Values estimated by a neural network (not first-principles results):

ML-GGA-PBEsol run on CaZnGa₆Sn₂Pd₄ (F4̄3m, cubic) finished: modulus of elasticity in shear = 22.9 GPa
ML-r2SCAN+rVV10 run on a-In₀.₄₅Na₀.₃Sn₀.₁₅Ga₀.₁O₁.₂₈ (remark: a learned potential made the glass) finished: formation energy per atom (E_form) = -1.84 eV/atom